Estimates from a network trained on simulations for real and hypothetical materials (not calculations):

Q: What does ML-r2SCAN and r2SCAN+rVV10 give for CdMg3Te4 (P-4m2, #115)?
A: The static relative permittivity is 8.

Task: estimate the ML-r2SCAN+U+rVV10 and HSE06 result for Mn5V6ZnIn4O24 (P21, #4).
Answer: static relative permittivity 15

Task: estimate the ML-r2SCAN meta-GGA result for Ca7Pd(BO3)6 (P4/mmm, #123).
Answer: static relative permittivity 12

Q: What does ML-r2SCAN meta-GGA give for Rb3Ba4AgBi12S24 (P2/m)?
A: The static relative permittivity is 63.